Machine-learning estimates, not calculations

[ML-predicted r2SCAN+rVV10] Im-3m V(110) on Pa-3 PtP2(110) (remark: this method failed a lab check: work of separation): interface separation energy = 4.56 J/m²
[ML-predicted r2SCAN+rVV10] cubic HfRu (110)/monoclinic Lu₂WO₆ (001) (remark: this method failed a lab check: work of separation): interface separation energy = 2.5 J/m²
[ML-predicted r2SCAN+rVV10] cubic V₃Ge (100)/fcc rhodium (100): interface separation energy = 5.49 J/m²
[ML-predicted r2SCAN+rVV10] orthorhombic platinum silicide (100)/orthorhombic dimolybdenum carbide (101): interface separation energy = 4.06 J/m²
[ML-predicted r2SCAN+rVV10] P42/mnm TaO2(100) on R-3c GaF3(0001) (remark: this method failed a lab check: work of separation): interface separation energy = 1.61 J/m²
[ML-predicted r2SCAN+rVV10] hexagonal Ta₄AlC₃ (0001)/hexagonal tungsten diboride (0001): interface separation energy = 6.63 J/m²
[ML-predicted r2SCAN+rVV10] orthorhombic Cu₃Sn (100)/tetragonal lutetium phosphate (100) (remark: this method failed a lab check: work of separation): interface separation energy = 0.44 J/m²
[ML-predicted r2SCAN+rVV10] P213 ZrOS(110) on Pm-3m Ca3SnO(110): interface separation energy = 1.17 J/m²
[ML-predicted r2SCAN+rVV10] Fm-3m LaTe(100) on Fm-3m K2Se(111) (remark: this method failed a lab check: work of separation): interface separation energy = 0.33 J/m²
[ML-predicted r2SCAN+rVV10] R-3c Al2O3(01-12) on Pnma BaSi2O5(100): interface separation energy = 0.73 J/m²
[ML-predicted r2SCAN+rVV10] C2/c NdB3O6(10-1) on P4/nmm TmOI(001): interface separation energy = 0.3 J/m²
[ML-predicted r2SCAN+rVV10] cubic hafnium nitride (100)/tetragonal CdZnTe₂ (001) [zincblende (100)] (remark: this method failed a lab check: work of separation): interface separation energy = 1.23 J/m²
[ML-predicted r2SCAN+rVV10] P63/mcm Y5Si3(0001) on F-43m InP(111)A (remark: this method failed a lab check: work of separation): interface separation energy = 2.38 J/m²
[ML-predicted r2SCAN+rVV10] hexagonal niobium gallium carbide (0001)/CsCl-type PrHg (100): interface separation energy = 3.06 J/m²
[ML-predicted r2SCAN+rVV10] rhombohedral lanthanum aluminate (112̄0)/antiperovskite Sr₃BiN (110): interface separation energy = 1.02 J/m²
[ML-predicted r2SCAN+rVV10] fcc rhodium (111)/cubic magnesium aluminate (100) (remark: this method failed a lab check: work of separation): interface separation energy = 1.56 J/m²